Estimates, from a fitted model

For each compound: ML-estimated static dielectric constant; ML-estimated volume per atom [Å^3]; ML-estimated total thermal conductivity [W/m·K]; ML-estimated forbidden gap [eV]; ML-estimated modulus of elasticity [GPa]
Cd0.96Zn0.04As2 17 25.1 1.9 1.0 55
Li2CdGe5S12 9 22.5 1.4 3.0 43
MnRu2O4 [Fd-3m, no. 227] 13 11.27 7.0 1.2 130
ErAlO3 16 10.07 6.7 7.9 300
K3TmZn2F10 7.9 14.89 2.0 7.9 68
TmHfO3 [Pnma, no. 62] 17 12.56 6.4 3.1 210
Sr5Ta2P2O15 14 13.84 1.5 4.7 130
Cs3C2Cl9 5.2 29.8 0.60 3.9 11